Estimated by a model fitted to DFT

Calculations on C at a site normally held by N and I occupying one N site on neighbouring sites in wurtzite AlN with estimated HSE06 (remark: shallow levels aren't counted) yield a ε(+2/+1) referenced to the valence band edge of 0.88 eV.
With ML-estimated HSE06, we obtain for P on S's site next to Si on W's site in tungstenite (WS2) [P63/mmc] an energy lowering upon pairing, P_S(-1) + Si_W(-2) → P_S–Si_W(-3) of -1.11 eV.
Calculations on the nearest-neighbour pair of Ta occupying one W site and Na occupying one W site in 2H-WSe2 [P63/mmc] with ML-HSE06 (remark: shallow levels aren't counted) yield a 0/-1 charge-state transition energy above the VBM of 0.43 eV.
Calculations on beryllium on the zirconium site next to a rhenium atom occupying a zirconium site in monoclinic ZrO2 [P21/c] with ML-predicted HSE06 yield a charge-conserving binding energy for Be_Zr(-2) + Re_Zr(-1) → Be_Zr–Re_Zr(-3) of -0.06 eV.
With estimated r2SCAN, we obtain for vacancy-mediated cadmium diffusion in Mo [Im-3m] (bcc, on Mo's site, paired with a vacancy of Mo) a migration barrier of 1.57 eV.
Calculations on Ni at an Al site beside As at an O site in rhombohedral LaAlO3 [R-3c] with surrogate HSE06 yield an association energy for As_O(-1) + Ni_Al(-1) → As_O–Ni_Al(-2) of 0.29 eV.
Calculations on Sn on Ga's site next to interstitial F in wurtzite GaN with ML-predicted HSE06 yield a binding energy (positive if they attract) (Sn_Ga(+1) + F_i(-1) → Sn_Ga–F_i(0)) of 0.62 eV.
Calculations on a single Lu atom replacing Ge next to an extra Be atom between lattice sites in germanium with ML-predicted HSE06 yield a E_B (neutral) of 1.13 eV.
Calculations on Nb on Hf's site next to interstitial Co in monoclinic HfO2 [P21/c] with ML-predicted HSE06 (remark: shallow levels aren't counted) yield a CBM-referenced depth of ε(+1/0) of 1.76 eV.
Calculations on mobile interstitial As [-1] in ZnTe (zinc-blende) with ML-predicted HSE06 yield a migration barrier of 0.57 eV.
With ML-hybrid DFT (HSE06), we obtain for vanadium migration by the interstitial mechanism in Si [Fd-3m] (diamond-cubic, charge -1) a migration barrier of 1.38 eV.
With estimated HSE06, we obtain for a complex of a single Re atom replacing C and the S-on-C substitution at nearest-neighbour separation in diamond a binding energy of the neutral pair of 3.08 eV.
With estimated HSE06, we obtain for the Sc_In-Sr_In pair in cubic In2O3 a stabilization energy of the pair in Sc_In(0) + Sr_In(0) → Sc_In–Sr_In(0) of 0.37 eV.
Calculations on the Al_B-Y_B pair in zinc-blende BAs with surrogate HSE06 yield a complex binding energy for total charge 0 of -0.07 eV.
With ML-estimated HSE06, we obtain for an interstitial Li atom neighboring an interstitial vanadium atom in 4H-SiC [P6_3mc] an E_bind (positive if bound) for Li_i^+1 + vanadium_i^+2 → (Li_i–vanadium_i)^+3 of -0.42 eV.
With ML-estimated HSE06, we obtain for Ge substituting for Al paired with Na replacing an Al atom in α-Al2O3 a binding energy for all-neutral constituents of 5.57 eV.
Calculations on a nearest-neighbor pair of a Mg_Zn substitution and Cl replacing a S atom in zinc-blende ZnS with surrogate HSE06 yield a E_B (neutral) of 0.2 eV.
With ML-predicted HSE06, we obtain for the C_O-Ga_Zn pair in wurtzite ZnO a binding energy (attraction positive) for C_O(+2) + Ga_Zn(+1) → C_O–Ga_Zn(+3) of -0.95 eV.
With estimated HSE06, we obtain for interstitial H beside an O_Ce substitution in cubic CeO2 (remark: shallow levels aren't counted) a thermodynamic charge transition level (+4/+3) from the valence band of 0.13 eV.
Calculations on the O_i defect directly beside Li on the Ga sublattice in beta-Ga2O3 [C2/m] with estimated HSE06 yield a binding energy (positive if they attract) (Li_Ga(-2) + O_i(0) → Li_Ga–O_i(-2)) of 0.6 eV.
With ML-estimated HSE06, we obtain for a nearest-neighbor pair of N replacing an O atom and As on the Zr site in HfZrO4 [Pc] (an ordered alloy) (remark: shallow levels aren't counted) a depth of the +6/+4 level below the CBM of 4.63 eV.
Calculations on the -1 state of As on the Sc site paired with a Sc vacancy in Sc2O3 [Ia-3] (bixbyite) with ML-HSE06 yield a long-range migration barrier of 2.58 eV.
With ML-predicted HSE06, we obtain for a nearest-neighbor pair of an O_i interstitial and a Lu_Si substitution in α-quartz SiO2 (remark: shallow levels aren't counted) a +2/+1 charge-state transition energy above the VBM of 0.55 eV.
With ML-HSE06, we obtain for substitutional P on the Ga site next to O at an interstitial site in zinc-blende GaAs [F-43m] a binding energy (positive if they attract) (P_Ga(+2) + O_i(0) → P_Ga–O_i(+2)) of 0.28 eV.
With ML-HSE06, we obtain for the B_Si-Se_O pair in orthorhombic Si2N2O a binding energy of the pair in charge state 0 of 2.06 eV.
Calculations on Si on Ga's site next to Sr on Ga's site in InGaZnO4 [P2/m] (an ordered alloy) with ML-estimated HSE06 yield a fixed-charge binding energy (q = +1) of 0.42 eV.
With ML-HSE06, we obtain for the Ni_i defect in the first coordination shell of interstitial Cl in zinc-blende CdTe [F-43m] a binding energy (positive if they attract) (Cl_i(-1) + Ni_i(+1) → Cl_i–Ni_i(0)) of 0.54 eV.
Calculations on a nearest-neighbor pair of an Al_Si substitution and substitutional Al on the Si sublattice in β-Si3N4 with surrogate HSE06 (remark: shallow levels aren't counted) yield a 0/-1 charge-state transition energy above the VBM of 0.67 eV.
Calculations on scandium migration by the interstitial mechanism in HfSiO4 [I41/amd] (zircon-type, charge +1) with surrogate HSE06 yield a migration barrier of 0.29 eV.
With estimated HSE06, we obtain for a single Mo atom replacing Ti immediately neighbouring the Sc_Ti substitutional defect in rutile TiO2 a binding energy of the -1 complex of 0.03 eV.
Calculations on diffusion of interstitial vanadium in yttrium oxide [#206] (bixbyite, +3 charge state) with ML-predicted r²SCAN yield a migration barrier of 1.83 eV.
Calculations on Cr(i)^+1 in SnO [P4/nmm] (tetragonal) with ML-r2SCAN yield a long-range migration barrier of 0.74 eV.